Machine-learning estimates, not calculations

Within ML-predicted r²SCAN+rVV10, a P6$_{3}$/mmc Zr (0001)/I$\bar{4}$2d CuInSe$_{2}$ (101) stack (remark: this method failed a lab check: work of separation) is found to have an interfacial work of separation of 2.87 J m⁻². Within ML-predicted r²SCAN+rVV10, a Fm$\bar{3}$m Cu (110)/Ama2 Sr$_{2}$SnS$_{4}$ (100) stack (remark: this method failed a lab check: work of separation) is found to have an interfacial work of separation of 1.02 J m⁻². I4/mmm NbGa3(101) on Pm-3m Ba3SnO(100) was studied in ML-predicted r²SCAN+rVV10, where its interfacial work of separation equals 1.73 J m⁻². a Pm$\bar{3}$m ZrRh$_{3}$ (110)/P6$_{2}$22 TaGe$_{2}$ (10$\bar{1}$0) stack was studied in ML-predicted r²SCAN+rVV10, where its interfacial work of separation equals 4.42 J m⁻². Fm-3m NaF(100) on R3m KBrO3(11-20) was studied in ML-predicted r²SCAN+rVV10, where its interfacial work of separation equals 0.34 J m⁻². Within ML-predicted r²SCAN+rVV10, a Pm$\bar{3}$m Ti$_{3}$InN (100)/R$\bar{3}$m Sr$_{2}$NI (0001) stack (remark: this method failed a lab check: work of separation) is found to have an interfacial work of separation of 0.31 J m⁻². Within ML-predicted r²SCAN+rVV10, a Pm$\bar{3}$m VIr$_{3}$ (110)/Fm$\bar{3}$m KF (100) stack (remark: this method failed a lab check: work of separation) is found to have an interfacial work of separation of 0.82 J m⁻². the NiGe (210)–Pd (111) interface was studied in ML-predicted r²SCAN+rVV10 (remark: this method has passed no lab check, and failed one on pairs that react), where its interfacial work of separation equals 3.4 J m⁻². Within ML-predicted r²SCAN+rVV10, the YOF (0001)–Cu (111) interface (remark: this method failed a lab check: a work of adhesion's change between two substrates) is found to have an interfacial work of separation of 0.45 J m⁻². Within ML-predicted r²SCAN+rVV10, a Fm$\bar{3}$m CaF$_{2}$ (111)/Imma Ca$_{3}$GeO (110) stack is found to have an interfacial work of separation of 0.95 J m⁻². a P6$_{3}$/mmc Sm (0001)/Pm$\bar{3}$m Cu$_{3}$Au (100) stack was studied in ML-predicted r²SCAN+rVV10, where its interfacial work of separation equals 2.99 J m⁻². Within ML-predicted r²SCAN+rVV10, a Pnma IrSi (010)/C2/c SrAl$_{4}$O$_{7}$ (100) stack (remark: this method failed a lab check: work of separation) is found to have an interfacial work of separation of 0.81 J m⁻². Within ML-predicted r²SCAN+rVV10, Pb(111) on Bi2O3(010) (bismite structure) (remark: this method failed a lab check: a work of adhesion's change between two substrates) is found to have an interfacial work of separation of 0.45 J m⁻². Within ML-predicted r²SCAN+rVV10, Im-3m Fe(100) on Cmc21 Ag5SbS4(110) (remark: this method failed a lab check: work of separation) is found to have an interfacial work of separation of 2.38 J m⁻². Within ML-predicted r²SCAN+rVV10, a Fm$\bar{3}$m PaAs (100)/P4$_{1}$2$_{1}$2 SiO$_{2}$ (001) stack (remark: this method failed a lab check: work of separation) is found to have an interfacial work of separation of 1.79 J m⁻². an I$\bar{4}$2d ZnGeAs$_{2}$ (110)/P$\bar{4}$m2 Si$_{3}$Ge (112) [diamond structure (110)] stack was studied in ML-predicted r²SCAN+rVV10, where its interfacial work of separation equals 2.45 J m⁻². a P$\bar{3}$m1 TiTe$_{2}$ (0001)/Pnma YF$_{3}$ (101) stack was studied in ML-predicted r²SCAN+rVV10 (remark: this method failed a lab check: work of separation), where its interfacial work of separation equals 0.23 J m⁻². a Cmcm ScGe$_{2}$ (021)/R32 Ni$_{3}$S$_{2}$ (10$\bar{1}$1) stack was studied in ML-predicted r²SCAN+rVV10, where its interfacial work of separation equals 1.65 J m⁻². Within ML-predicted r²SCAN+rVV10, Pm-3m BaMoO3(111) on P63/mmc V2GaC(0001) is found to have an interfacial work of separation of 2.78 J m⁻². a P6/mmm TiB$_{2}$ (10$\bar{1}$1)/Fm$\bar{3}$m Ir (111) stack was studied in ML-predicted r²SCAN+rVV10, where its interfacial work of separation equals 4.72 J m⁻². a Pm$\bar{3}$m ScPd$_{3}$ (110)/Pm$\bar{3}$m SmRh (110) stack was studied in ML-predicted r²SCAN+rVV10, where its interfacial work of separation equals 3.15 J m⁻². an I4/m Ti$_{5}$Te$_{4}$ (110)/Fm$\bar{3}$m Li$_{2}$O (111) stack was studied in ML-predicted r²SCAN+rVV10 (remark: this method failed a lab check: work of separation), where its interfacial work of separation equals 0.29 J m⁻². Within ML-predicted r²SCAN+rVV10, a P6$_{3}$/mmc C (0001)/Pm$\bar{3}$m KMgF$_{3}$ (100) stack (remark: this method failed a lab check: work of separation) is found to have an interfacial work of separation of 0.29 J m⁻². Within ML-predicted r²SCAN+rVV10, a P2$_{1}$2$_{1}$2 Pd$_{7}$Se$_{4}$ (110)/Pnma MoGe$_{2}$ (001) stack is found to have an interfacial work of separation of 2.71 J m⁻². P42/mnm MoO2(101) on Pm-3m FeCo(110) was studied in ML-predicted r²SCAN+rVV10, where its interfacial work of separation equals 2.31 J m⁻². Within ML-predicted r²SCAN+rVV10, a Pbam Y$_{4}$C$_{5}$ (100)/Pm$\bar{3}$m CoGa (110) stack is found to have an interfacial work of separation of 1.69 J m⁻². Within ML-predicted r²SCAN+rVV10, a P$\bar{6}$m2 MoC (10$\bar{1}$1)/F$\bar{4}$3m CdTe (110) stack (remark: this method failed a lab check: work of separation) is found to have an interfacial work of separation of 1.43 J m⁻². Within ML-predicted r²SCAN+rVV10, a Pnma LaYO$_{3}$ (001)/R$\bar{3}$ Ba$_{2}$BiSbO$_{6}$ (10$\bar{1}$4) stack is found to have an interfacial work of separation of 2.24 J m⁻². Within ML-predicted r²SCAN+rVV10, a Fd$\bar{3}$m PrPt$_{2}$ (111)/F$\bar{4}$3m CdTe (111)A stack (remark: this method failed a lab check: work of separation) is found to have an interfacial work of separation of 1.74 J m⁻². Within ML-predicted r²SCAN+rVV10, a C2/c LiTa$_{3}$O$_{8}$ (110)/P3$_{2}$21 SiO$_{2}$ (10$\bar{1}$0) stack is found to have an interfacial work of separation of 1.81 J m⁻². Within ML-predicted r²SCAN+rVV10, a P6$_{3}$/mmc VP (10$\bar{1}$0)/C2/m TiO (20$\bar{1}$) stack is found to have an interfacial work of separation of 2.18 J m⁻². a P$\bar{3}$m1 Sb$_{2}$Te (0001)/Pnma Ni$_{2}$Ge (100) stack was studied in ML-predicted r²SCAN+rVV10, where its interfacial work of separation equals 1.24 J m⁻².